KAg5(PO4)2 (P21, monoclinic) by ML-DFT-r2SCAN => static dielectric constant κ 9.5
Ta0.8Nd0.2O2.3/4H-SiC heterojunction by ML-r²SCAN with hybrid band edges (remark: a learned potential made the glass; this method failed a lab check; 4f levels left out) => electron tunneling barrier 0.36 eV
cubic CdS(110)/Cu2ZnGeSe4(001) interface by ML-r²SCAN+rVV10 (remark: this method failed a lab check) => separation work 0.48 J m-2
TiAl3 on diamond(110) by ML-r²SCAN with HSE06 band edges (remark: this method failed a lab check) => electron Schottky barrier 4.37 eV
Hf–Si–O–N glass (31.1 at.% Hf, 7.8 at.% Si, 28.1 at.% O and 33 at.% N) by ML-r²SCAN+rVV10 (remark: a learned potential made the glass) => energy of formation -2.47 eV/atom
BaCa2PtO5 (Immm, orthorhombic) by ML-DFT-r2SCAN => hole effective mass 1.75 m₀
Mg3WN4 (I-43m, cubic) by ML-DFT-HSE06 => static dielectric constant κ 22.3
NaNiP3O9 (R3, rhombohedral) by ML-DFT-HSE06 => ion-clamped dielectric constant 2.48
Hf10H12FPaO4 (P-1, triclinic) by ML-DFT-HSE06 => estimated E_gap 0.00 eV
InAlAs (In fraction 0.5)/AlAsSb (Sb fraction 0.3125) heterostructure on a (110) ZnS0.3125Te0.6875 substrate by ML-HSE06 + SOC (remark: this method failed a lab check) => valence band lineup (In0.5Al0.5As measured from AlAs0.6875Sb0.3125) -0.16 eV
CaAg2P4O12 (P4/nbm, tetragonal) by ML-DFT-r2SCAN (remark: without LO-TO splitting) => ω_max(Γ) 1252 cm-1
In0.25Al0.1875Ga0.5625As/AlGaP (Al fraction 0.125) heterostructure on a (001) InP substrate by ML-HSE06 + SOC (remark: this method failed a lab check) => conduction band lineup (Al0.125Ga0.875P measured from In0.25Al0.1875Ga0.5625As) 0.09 eV
BaNiP (Cmce), (001) surface by an ML model of the study of adsorption in HSE06+D4 (starting from r²SCAN's structures) => H adsorption energy (HSE06+D4) -0.47 eV
AgPt (Pmmn, orthorhombic) by ML-revTPSS => E_f -0.01 eV/atom
KLiSn2Te3(010) (Pmn21, orthorhombic) by ML-r²SCAN+rVV10 => IP 4.12 eV
AgGaS2 (I-42d, tetragonal), point defect Si_Ga, Δμ at the growth limit of lowest defect ΔH_f by ML-r²SCAN with HSE06 band edges (remark: further charges may be stable) => ΔH_f (E_F = E_VBM + E_g/2) 0.34 eV
Li5Y2Co3Sn3Ge2 (P21/c, monoclinic) by ML-DFT-r2SCAN => elastic shear modulus 39.1 GPa
Ni3B contact on GaN(0001) by ML-r²SCAN with HSE06 band edges (remark: this method failed a lab check) => electron Schottky barrier 1.27 eV
Mg4W6Mo6Si2C9(001) (C2/m, monoclinic) by an ML model of the study of adsorption in HSE06+D4 (starting from r²SCAN's structures) => H adsorption energy (HSE06+D4) -0.50 eV
ZnCdSe (Zn fraction 0.4375)/In0.625Ga0.375As0.8125P0.1875 heterostructure on a (110) Hg0.375Mg0.625S substrate by ML-HSE06 + SOC (remark: this method failed a lab check) => conduction band lineup (In0.625Ga0.375As0.8125P0.1875 measured from Zn0.4375Cd0.5625Se) -0.07 eV
Si–Hf–O glass (25.3 at.% Si, 8 at.% Hf and 66.7 at.% O) by ML-r²SCAN+rVV10 (remark: a learned potential made the glass) => Young's modulus 70 GPa
(NH4)2Ni2O4·H2O (P21212, orthorhombic) by ML-DFT-HSE06 => estimated E_gap 4.39 eV
SrAg2GeSeS3 (P1, triclinic) by ML-DFT-r2SCAN => hole effective mass 0.42 m₀
amorphous Fe51B33C7Nb9 by ML-DFT-r2SCAN (remark: a learned potential made the glass) => density 7.04 g/cm3
Mg3Rh4Si (R-3m, rhombohedral) by ML-DFT-r2SCAN => E_f -0.70 eV/atom
amorphous Si27Ba26Al26Mg21 oxide by ML-r²SCAN+rVV10 (remark: a learned potential made the glass) => density 3.68 g/cm3
WB2 contact on AlSb(001) by ML-DFT-r2SCAN => interface energy E_int 1.58 J m-2
ZrCu5 contact on AlGaN2(000-1) by ML-r²SCAN with HSE06 band edges (remark: this method failed a lab check) => electron Schottky barrier 1.95 eV
GaAsSeS glass (atomic ratio Ga:As:Se:S = 6:21:19:54) by ML-r²SCAN+D3 (remark: a learned potential made the glass) => ΔE_f -0.07 eV/atom
La–Sn–Zn–O glass (15.9 at.% La, 14.7 at.% Sn, 8.1 at.% Zn and 61.3 at.% O) by ML-DFT-r2SCAN (remark: a learned potential made the glass) => static relative permittivity 18.7
La0.5Y0.5Al0.5In0.5O3/NaTa0.25Sb0.75O3 on NdGaO3(001) by an ML model of a dielectric-dependent hybrid + SOC (remark: this method failed a lab check) => conduction band lineup (NaTa0.25Sb0.75O3 measured from La0.5Y0.5Al0.5In0.5O3) -2.58 eV
KCaInCl6 (P-31c) by ML-r²SCAN+rVV10 => hole effective mass 13.5 m₀